Within ML-r²SCAN, Al2SrO4 (space group Fd-3m) is found to have a R (below Eg) of 0.076.